Estimated by a model fitted to DFT

- Pm-3n V3Ge(100) on P63/mmc Ti2InN(10-10): ML-r2SCAN+rVV10 interface separation energy 2.1 J/m²
- interface between Al3Sc(111) and MgTiO3(10−14): ML-r2SCAN+rVV10 (remark: this method failed a lab check: a work of adhesion's change between two substrates) work of interfacial separation per unit area 1.17 J/m²
- interface between Ni(111) and baddeleyite-structured ZrO2(−111): ML-r2SCAN+rVV10 (remark: this method failed a lab check: a work of adhesion's change between two substrates) work of interfacial separation per unit area 1.47 J/m²
- tetragonal TaO2(110)/cubic LaSn3(110) junction: ML-r2SCAN+rVV10 interface separation energy 1.52 J/m²
- cubic LaZn(100)/hexagonal MgTe(10-10) junction: ML-r2SCAN+rVV10 (remark: this method failed a lab check: work of separation) interface separation energy 1.02 J/m²
- cubic ScAl3(111)/cubic YB6(111) junction: ML-r2SCAN+rVV10 interface separation energy 2.98 J/m²
- interface between Nb(110) and VSi2(11−21): ML-r2SCAN+rVV10 (remark: this method has passed no lab check, and failed one on pairs that react) work of interfacial separation per unit area 4.11 J/m²
- P4/mmm NbRu(101) on P-31m CaSb2O6(10-11): ML-r2SCAN+rVV10 (remark: this method failed a lab check: work of separation) interface separation energy 3.24 J/m²
- tetragonal Nb3Si(100)/fcc Pb(100) junction: ML-r2SCAN+rVV10 interface separation energy 2.12 J/m²
- tetragonal ZnSiAs2(100)/tetragonal SrMoO4(001) junction: ML-r2SCAN+rVV10 interface separation energy 0.33 J/m²
- rhombohedral AgScO2(0001)/cubic NaF(100) junction: ML-r2SCAN+rVV10 interface separation energy 0.49 J/m²
- cubic NaF(100)/hexagonal AcCl3(10-10) junction: ML-r2SCAN+rVV10 interface separation energy 0.17 J/m²
- P4/mmm PdHg(101) on Fm-3m Li2S(111): ML-r2SCAN+rVV10 (remark: this method failed a lab check: work of separation) interface separation energy 0.57 J/m²
- hexagonal Zr(0001)/cubic BaMoO3(110) junction: ML-r2SCAN+rVV10 interface separation energy 3.08 J/m²
- tetragonal Zr2Si(001)/hexagonal InGaO3(10-12) junction: ML-r2SCAN+rVV10 (remark: this method failed a lab check: work of separation) interface separation energy 4.59 J/m²
- fcc Cu(110)/cubic HfRu(100) junction: ML-r2SCAN+rVV10 interface separation energy 3.87 J/m²
- orthorhombic KAuO2(010)/2H-AgAlO2(10-10) junction: ML-r2SCAN+rVV10 interface separation energy 0.39 J/m²
- P63/mmc Mg(0001) on Im-3m V(110): ML-r2SCAN+rVV10 interface separation energy 2.59 J/m²
- AlB2-type YbSi2(11-20)/L10 NbIr(101) junction: ML-r2SCAN+rVV10 interface separation energy 3.04 J/m²
- interface between Li(110) and HfGeO4(001): ML-r2SCAN+rVV10 (remark: this method failed a lab check: a work of adhesion's change between two substrates) work of interfacial separation per unit area 2.56 J/m²
- fcc Co(111)/orthorhombic BaAg2(011) junction: ML-r2SCAN+rVV10 interface separation energy 1.91 J/m²
- P4/nmm TmOI(001) on Amm2 BaTiO3(010): ML-r2SCAN+rVV10 interface separation energy 0.3 J/m²
- bcc Ra(100)/orthorhombic antiperovskite Ba3GeO(010) junction: ML-r2SCAN+rVV10 (remark: this method failed a lab check: work of separation) interface separation energy 0.69 J/m²
- fcc Rh(111)/hexagonal TaB2(0001) junction: ML-r2SCAN+rVV10 interface separation energy 6.1 J/m²